Machine-learning estimates, not calculations

{"compound": "hafnon, HfSiO4", "system": "nearest-neighbour configuration of one Fe atom in an interstitial position and one C atom in an interstitial position", "method": "ML-predicted HSE06", "binding energy (positive if they attract) (C_i(0) + Fe_i(+1) → C_i–Fe_i(+1)) [eV]": 1.34}
{"compound": "low quartz (SiO2)", "system": "complex of interstitial N and a vacancy on the O sublattice at nearest-neighbour separation", "method": "estimated HSE06", "fixed-charge binding energy for v_O(0) + N_i(0) → v_O–N_i(0) [eV]": 2.31}
{"compound": "wurtzite AlN", "space_group": "P63mc", "system": "complex of Li in place of one Al atom and Sn substituting for Al", "method": "ML-estimated HSE06", "binding energy (positive if they attract) (Li_Al(-2) + Sn_Al(-1) → Li_Al–Sn_Al(-3)) [eV]": -0.57}
{"compound": "β-Ga2O3", "system": "Nb on the Ga site next to Si at an O site", "method": "ML-predicted HSE06", "binding energy (positive if they attract) (Nb_Ga(+2) + Si_O(+5) → Nb_Ga–Si_O(+7)) [eV]": -2.19}
{"compound": "polar orthorhombic HfO2", "system": "one Si atom in place of a host Hf atom paired with K at an interstitial site at nearest-neighbour distance", "method": "estimated HSE06", "binding energy (positive if they attract) (between neutral defects) [eV]": 1.74}
{"compound": "MgO", "space_group": "Fm-3m", "system": "nearest-neighbor pair of a hydrogen interstitial and interstitial beryllium", "method": "ML-predicted HSE06", "binding energy of the neutral pair [eV]": 2.51}
{"compound": "α-Al2O3", "system": "Be_i-C_i complex", "method": "ML-estimated HSE06", "binding energy associated with Be_i(+2) + C_i(-2) → Be_i–C_i(0) [eV]": 4.13}
{"compound": "Hf0.5Zr0.5O2 in hafnia's polar orthorhombic form, with Hf and Zr in alternate (001) planes", "system": "substitutional silicon on the zirconium sublattice beside a Ga_Hf substitution", "method": "ML-predicted HSE06", "binding energy (positive if they attract) (between neutral defects) [eV]": 0.77}
{"compound": "crystalline InGaZnO4, with Ga and Zn ordered in rows", "system": "single Hf atom replacing Ga directly beside Ag on the In sublattice", "method": "ML-estimated HSE06", "binding energy of the pair in charge state +1 [eV]": 0.19}
{"compound": "monoclinic ZrO2", "system": "substitutional carbon on the zirconium sublattice next to an extra, interstitial oxygen atom", "method": "ML-HSE06", "energy gain upon C_Zr(0) + O_i(-2) → C_Zr–O_i(-2) [eV]": 1.23}
{"compound": "cubic In2O3", "system": "P_O-Li_i complex", "method": "ML-HSE06", "neutral complex dissociation energy [eV]": 1.13}
{"compound": "diamond", "system": "interstitial Co atom and an extra Na atom between lattice sites on neighbouring sites", "method": "surrogate HSE06", "binding energy of the pair in charge state 0 [eV]": 2.04}
{"compound": "4H-SiC", "system": "B_Si-Sb_C complex", "method": "ML-HSE06", "binding energy (positive if they attract) (B_Si(-1) + Sb_C(+1) → B_Si–Sb_C(0)) [eV]": 1.88}
{"compound": "rutile TiO2", "system": "complex of the W_Ti substitutional defect and the Ge-on-Ti substitution at nearest-neighbour separation", "method": "ML-predicted HSE06", "pair binding energy at total charge 0 [eV]": -0.03}
{"compound": "Cu2O (dicopper oxide)", "space_group": "Pn-3m", "system": "complex of a vanadium interstitial defect and a Li interstitial defect", "method": "ML-predicted HSE06", "association energy for E_F = E_v + E_g/2 (positive = bound) [eV]": -0.24}
{"compound": "diamond cubic Si", "space_group": "Fd-3m", "system": "interstitial Fe next to interstitial Si", "method": "ML-HSE06", "binding energy of the +2 complex [eV]": 0.79}